Calculated results with some random noise added

We ran approximate HSE06 on Si on Hf's site next to Y on Hf's site in HfSiO4 (I41/amd) and found that its -2/-3 level, VBM-referenced is 5.18 eV.

We ran approximate HSE06 on the Ca_Ga-Mg_Ga complex in α-GaN (remark: the host may rearrange around Ca_Ga–Mg_Ga(+1)) and found that its transition level above valence band (+1/0) is -0.16 eV.

We ran approximate HSE06 on the F_O-Fe_Ga complex in β-Ga2O3 and found that its ε(+1/0) above the valence band maximum is 3.43 eV.

We ran approximate HSE06 on one Be atom in place of a host B atom adjacent to Al on the B sublattice in h-BN (P63/mmc) and found that its 0/-1 ionization level above the VBM is 1.68 eV.

We ran approximate HSE06 on a nearest-neighbor pair of a vacant In site and Mo replacing an In atom in bixbyite In2O3 (remark: the host may rearrange around Mo_In–v_In(+3)) and found that its ε(+3/0) − E_V is 1.28 eV.

We ran approximate HSE06 on a H interstitial beside a Zr atom occupying a Sc site in bixbyite Sc2O3 and found that its E(+2/0) − E_VBM is 3.65 eV.

When a complex of aluminum in place of one zirconium atom and tantalum in place of one hafnium atom in Hf0.5Zr0.5O2 in hafnia's polar orthorhombic form, with Hf and Zr in alternate (001) planes is calculated with approximate HSE06, the +1/0 thermodynamic level (from VBM) is 1.44 eV.

When substitutional Zr on the Hf site adjacent to Sc substituting for Hf in monoclinic HfO2 is calculated with approximate HSE06, the +1/0 thermodynamic level (from VBM) is 0.61 eV.

We ran approximate HSE06 on an extra O atom between lattice sites as a nearest neighbour of the Si vacancy in zinc-blende SiGe (an ordered alloy) (remark: v_Si–O_i(0) can rearrange into a lower defect; at or just beyond a band edge in HSE06) and found that its thermodynamic +1/0 level above the valence band is -0.15 eV.

When Mg substituting for Ti as a nearest neighbour of the Y_Ti substitutional defect in anatase TiO2 (I41/amd) is calculated with approximate HSE06 (remark: the host may rearrange around Mg_Ti–Y_Ti(+1); a lower state of Mg_Ti–Y_Ti(+1) may be missing; the host may rearrange around Mg_Ti–Y_Ti(0)), the (+1/0) level measured from the valence band maximum is 0.99 eV.

When a nearest-neighbor pair of P replacing a Ge atom and an Al atom occupying a Ge site in alpha-quartz GeO2 (P3121) is calculated with approximate HSE06, the ε(+1/0) − E_V is 0.77 eV.

When scandium replacing an aluminum atom beside lithium replacing an aluminum atom in 2H-AlN is calculated with approximate HSE06, the ε(-1/-2) − E_V is 1.95 eV.